Q: What does ML-r2SCAN meta-GGA give for Ta4Eu5O15 [P-3m1]?
A: The estimated band gap Eg is 0.0 eV.

Task: estimate the ML model of a dielectric-dependent hybrid with spin–orbit coupling result for the LaScO3/SrSnO3 heterojunction (substrate: NdScO3(001)) (remark: this method failed a lab check).
Answer: conduction-band edge of SrSnO3 above that of LaScO3 -2.5 eV

Task: estimate the ML-r2SCAN meta-GGA result for Ca3W on amorphous ZrO2 (remark: a learned potential made the glass).
Answer: unrelaxed W_sep 3.4 J/m2

Q: What does ML-r2SCAN+rVV10 give for La3Pb2 [C2/c]?
A: The shear modulus G is 25 GPa.